Predictions of a model fitted to DFT (not simulated directly)

Formula & Space group & System & Method & Remark & Result \\
\hline
MnFe14Si(113) & P4/mmm, No. 123 & - & ML-DFT-LDA & - & workfunction 4.82 eV \\
Cs2PbZnO4(100) & I-4, No. 82 & - & ML-DFT (r2SCAN) & - & valence band maximum below the vacuum level 4.99 eV \\
Na2CaBr4 & Pnma, No. 62 & at 300 K & ML-r2SCAN+rVV10 & - & lattice thermal conductivity κ_pure of isotopically pure material 0.76 W/mK \\
LaAu3B2 & P6/mmm, No. 191 & - & ML-DFT (r2SCAN) & - & bare plasma frequency ωpl 5.17 eV \\
NaBaH3 & Pnma & (120) surface, from the bulk band edges & ML-hybrid DFT (HSE06) & - & valence band maximum below the vacuum level 4.74 eV \\
Ti2Si(001) & I4/mcm, No. 140 & - & ML-DFT (r2SCAN) & - & specific surface energy 2.46 J/m² \\
rubidium dihydrogen phosphite & P2_1/c, No. 14 & N_O & ML-hybrid DFT (HSE06) & further charges may be stable & trap level Et − Ev (-1/0) 3.22 eV \\
WCoPt6(201) & C2/m, No. 12 & - & ML-DFT (r2SCAN) & - & specific surface energy 2.18 J/m² \\
AgCuInGaTe4 & I-4, No. 82 & Sn_In, in the growth that favours it most & ML-r2SCAN+rVV10 with HSE06 band edges & further charges may be stable & formation energy (EF = Eg/2) 0.63 eV \\
dizinc pyrophosphate & C2/m, No. 12 & Li_Zn, in the growth that favours it most & ML-r2SCAN with HSE06 band edges & further charges may be stable & formation energy (EF = Eg/2) -0.35 eV \\
amorphous Al39Ta38Sn16Ti7 oxide & - & - & ML-DFT (r2SCAN) & a learned potential made the glass & formation energy -2.84 eV/atom \\
Na4Si3GeP4 & R3m, No. 160 & - & ML-r2SCAN+rVV10 & - & enthalpy of formation -0.39 eV/atom \\
Ba3Rh2WO9 & P63/mmc & (0001) surface & ML-r2SCAN+U+rVV10 & - & valence band maximum below the vacuum level 3.83 eV \\
MgNi on top of amorphous ZrO2, interfacial oxygen 2 nm⁻² & - & - & ML-DFT (r2SCAN) & a learned potential made the glass & work of separation with slabs frozen at the interface geometry 3.09 J/m² \\
57.3SiO2–14Bi2O3–25.7MgO–2.9B2O3 glass (mol%) & - & - & ML-r2SCAN+rVV10 & a learned potential made the glass & Young's modulus (Y) 68 GPa \\
Sc2HfS2 & R-3m, No. 166 & - & ML-r2SCAN+D4 & - & modulus of rigidity 59 GPa \\
Y4ScTiSi4 & P-3m1, No. 164 & - & ML-DFT (r2SCAN) & - & modulus of rigidity 53 GPa \\
Cr2NbC(10-10) & P6_3/mmc, No. 194 & - & ML-DFT (r2SCAN) & - & *H2O adsorption energy ΔE from r2SCAN -0.95 eV \\
amorphous Al2Be2O5/monolayer WS2 & - & - & ML-r2SCAN with hybrid band edges & a learned potential made the glass; this method failed a lab check & conduction band offset (CBO, the insulator minus the semiconductor) 2.57 eV \\
Ca24CrRu5O36 & P-3, No. 147 & - & ML-DFT (r2SCAN) & - & predicted band gap 0.09 eV \\
trirutile magnesium ditantalate & - & Nb_Ta & ML-hybrid DFT (HSE06) & further charges may be stable & trap level Et − Ev (-1/0) 3.82 eV \\
CoMn2Fe5B2 & P4/mbm, No. 127 & - & ML-DFT (r2SCAN) & - & predicted band gap 0.00 eV \\
3C-SiC(110) with an ErGa3 overlayer & - & - & ML-r2SCAN with HSE06 band edges & this method failed a lab check; 4f levels left out & Schottky barrier height for electrons 0.75 eV \\
Ag6ZnGe & P-6m2 & - & ML-r2SCAN, quasi-harmonic to first order & - & average linear CTE at room temperature (r2SCAN) 24.2 ×10⁻⁶ K⁻¹ \\